Estimates for ideal, clean interfaces

TaC(100)/AlGaAs2(001) [zincblende (100)] by surrogate r²SCAN+rVV10 (remark: this method failed a lab check: work of separation) => work of separation 0.86 J/m²
Ru(0001) on SiO2(110) (rutile structure) by surrogate r²SCAN+rVV10 (remark: this method failed a lab check: a work of adhesion's change between two substrates) => work of separation 1.18 J/m²
Pa(110)/Fe4N(111) by surrogate r²SCAN+rVV10 => work of separation 4.48 J/m²
Pna21 BiInO3(110) on Fd-3m CoCr2O4(100) by surrogate r²SCAN+rVV10 => work of separation 1.44 J/m²
Fm-3m Ir2P(100) on R-3m NaLuS2(10-14) by surrogate r²SCAN+rVV10 (remark: this method failed a lab check: work of separation) => work of separation 1.87 J/m²
I-42d MgGeAs2(110) on R-3m RbHoO2(10-11) by surrogate r²SCAN+rVV10 => work of separation 1.03 J/m²
P4/nmm HfSiS(001) on P-3m1 BaMg2Bi2(0001) by surrogate r²SCAN+rVV10 (remark: this method failed a lab check: work of separation) => work of separation 0.41 J/m²
Ni2Si(001)/MgTiO3(10-14) by surrogate r²SCAN+rVV10 (remark: this method failed a lab check: work of separation) => work of separation 1.44 J/m²
P21212 Pd7Se4(010) on Im-3m V(110) by surrogate r²SCAN+rVV10 => work of separation 3.99 J/m²
NaBr(100)/Ba4Sb2O(001) by surrogate r²SCAN+rVV10 => work of separation 0.29 J/m²
Pt3Si(10-1)/TaN(11-20) [P-6m2] by surrogate r²SCAN+rVV10 => work of separation 3.5 J/m²
Ti2O(0001)/YCuS2(001) by surrogate r²SCAN+rVV10 (remark: this method failed a lab check: work of separation) => work of separation 2.2 J/m²
MgV2O6(001)/AlF3(10-14) by surrogate r²SCAN+rVV10 => work of separation 0.76 J/m²
KHoS2(0001)/CaH2(001) by surrogate r²SCAN+rVV10 => work of separation 0.28 J/m²
I41/amd ThCl4(100) on P63/mmc WSe2(0001) by surrogate r²SCAN+rVV10 => work of separation 0.17 J/m²
Nb(100)/TaGe2(10-11) by surrogate r²SCAN+rVV10 => work of separation 3.85 J/m²
PtSb(10-11)/Bi2OS2(001) by surrogate r²SCAN+rVV10 (remark: this method failed a lab check: work of separation) => work of separation 0.73 J/m²
Cu2SnTe3(010)/RbTmO2(10-14) by surrogate r²SCAN+rVV10 (remark: this method failed a lab check: work of separation) => work of separation 0.47 J/m²
ThTe(111)/Ta2GaC(0001) by surrogate r²SCAN+rVV10 => work of separation 2.9 J/m²
Pd4Se(100)/YPt2(110) by surrogate r²SCAN+rVV10 => work of separation 3.46 J/m²
I4/mcm Ir3Si(101) on Pm-3m TiIr3(111) by surrogate r²SCAN+rVV10 => work of separation 5.64 J/m²
LiTl(100)/CoAsS(010) by surrogate r²SCAN+rVV10 (remark: this method failed a lab check: work of separation) => work of separation 1.43 J/m²
TiB2(10-11)/InSe(0001) [P63/mmc] by surrogate r²SCAN+rVV10 (remark: this method failed a lab check: work of separation) => work of separation 0.52 J/m²
Nb5Ge3(110)/CoSi2(110) by surrogate r²SCAN+rVV10 => work of separation 4.04 J/m²